Task: estimate the ML-r2SCAN+rVV10 result for amorphous H59Ba17B24 (ρ = 2.555 g/cm³) (remark: a learned potential made the glass).
Answer: per-atom formation energy -0.46 eV per atom

Q: What does ML-HSE06 with spin–orbit coupling give for the InAs/AlAsP (P content 56.25%) heterojunction, coherently strained to (001)-oriented GaAs (remark: this method failed a lab check)?
A: The electron barrier from InAs into AlAs0.4375P0.5625 is 0.51 eV.

Task: estimate the ML model of a dielectric-dependent hybrid with spin–orbit coupling result for the β-Al1.25In0.25Ga0.5O3/β-(Al0.75Ga0.25)2O3 heterojunction, coherently strained to (−201)-oriented β-Ga2O3 (remark: this method failed a lab check).
Answer: hole barrier from β-Al1.25In0.25Ga0.5O3 into β-Al1.5Ga0.5O3 0.26 eV

Q: What does ML-r²SCAN give for NbMg5Y6 (space group Cmmm)?
A: The ΔHf is -0.02 eV per atom.

Q: What does ML-r2SCAN with HSE06 band edges give for a missing O atom in Sr3SeO6 (space group P21/c) (in the growth that favours it most) (remark: further charges may be stable)?
A: The defect formation energy with EF halfway between the VBM and CBM is 1.41 eV.

Q: What does ML-r²SCAN give for the Bi–Cu antisite pair in kusachiite (CuBi2O4) (charge: 0)?
A: The swap energy ΔE_swap for two nearby atoms is 2.58 eV.

Q: What does ML-r²SCAN give for Mg10Ca5Sr6Ba12 (space group Pnma)?
A: The free-carrier plasma frequency is 1.26 eV.

Q: What does ML-r2SCAN+rVV10 give for a ZrIr3 (111)/MgPdF6 (11-20) stack (remark: this method failed a lab check)?
A: The W_sep is 3.46 J/m2.